ML estimates (not simulated directly):

ML-r2SCAN gives Hf3Ir2Ru (P4/mmm) a formation energy with SOC of -0.91 eV atom⁻¹.
ML-r²SCAN+rVV10 predicts that Br4Cl3Nb3Se (P3m1) has a formation energy with SOC of -1.32 eV atom⁻¹.